Crystal  Method  Energy per unit area to separate the interface into unrelaxed slabs [J/m2]
monolayer BiOBr on Cu(110)  ML-r²SCAN+rVV10  0.55
Cr(110)/HfSe₂ monolayer junction  ML-r²SCAN+rVV10  1.88
Ag(110)/ZrS₂ monolayer junction  ML-r²SCAN+rVV10  0.92
Sc(0001)/GaS monolayer junction  ML-r²SCAN+rVV10  5.98